Output of a DFT surrogate for materials that may not exist

We ran ML-r2SCAN meta-GGA on Ta4RhB (P4/mcc, #124) and found that its cohesive energy of the solid is 7.7 eV/atom.

We ran ML-r²SCAN + SOC on Tl4PbO3 (P4/ncc, #130) and found that its spin splitting Δ_CB is 0 meV.

We ran ML-r2SCAN meta-GGA on MgAu2Sn3 (Pn-3m, #224) and found that its mean interband ε″ (800–2500 nm) is 48.

When Ba2Zn3Ga5 (Ibam, #72) is calculated with ML-r2SCAN meta-GGA, the mass density is 6.2 g/cc.

We ran ML-r²SCAN+rVV10 with HSE06 band edges on Pm-3m VTc(110) on Ia-3 Al2O3(110) (remark: this method failed a lab check) and found that its p-SBH is 4.5 eV.

We ran ML-r²SCAN+rVV10 on BaSr2Te3 (Immm, #71) (at 300 kelvin) and found that its lattice thermal diffusivity is 6 mm²/s.

When BiGeF7 (P21, #4) is calculated with ML-r2SCAN meta-GGA, the highest thickness coupling coefficient k_t² is 2.3 %.

We ran ML-r²SCAN+rVV10 on P3N3Br3F3 (Cmc21, #36) and found that its mass density is 2.9 g/cc.